Learned estimates of DFT results for possibly hypothetical materials (not first-principles results)

Crystal	Symmetry	System	Functional	Remark	Result
Tl₅TaO₆	C2/m, monoclinic	-	ML-r²SCAN	-	hole mass 0.79 m_e
Cc Ga2Se3(010) on Ibam SiS2(010)	-	-	ML-r²SCAN+rVV10 with HSE06 band edges	-	valence offset (film less substrate) 1.40 eV
InAlAs (43.75% In)–GaSbP (37.5% P) heterointerface on a (110) GaAs₀.₅Sb₀.₅ substrate	-	-	ML-HSE06 with spin–orbit coupling	this method failed a lab check	hole barrier from the first layer into the second -0.67 eV
PtAu₂Al₆	P-3m1, trigonal	(0001) surface	ML-r²SCAN	-	adsorption energy of OH by r2SCAN -1.39 eV
Y3B	P42/n	(110) surface	ML-r²SCAN	-	work function 2.91 eV
TbTiVN4	Pnma	-	ML-r²SCANh	-	electronic permittivity 8.4
TaN(110)–1L-ZrSe₃ interface	-	-	ML-r²SCAN+rVV10 with HSE06 band edges	this method failed a lab check	electron barrier 0.09 eV
melt-quenched amorphous Ta₀.₅₈Ge₀.₁₉Zr₀.₁₂W₀.₁₁O₂.₄	-	-	ML-r²SCAN with HSE06's shift	a learned potential made the glass; this method failed a lab check	estimated Tauc gap 4.49 eV
a-Ni₀.₅C₀.₂₂B₀.₁₅Fe₀.₁₃	-	-	ML-r²SCAN	a learned potential made the glass; the modulus is about 15% above a fully relaxed glass's	Young's modulus 153 GPa
Ag₃Sn/ZnO(10-10) interface	-	-	ML-r²SCAN with HSE06 band edges	this method failed a lab check	electron barrier 0.05 eV
AlSb(100) (F-43m) covered by Co(0001) (P6₃/mmc), lattice match 2	-	-	ML-r²SCAN+rVV10 with HSE06 band edges	this method failed a lab check	electron barrier 1.15 eV
Rb₂Pd₃PtN₆	R-3m, rhombohedral	neutral vacant N site, N-rich conditions	ML-r²SCAN	-	defect formation energy 0.92 eV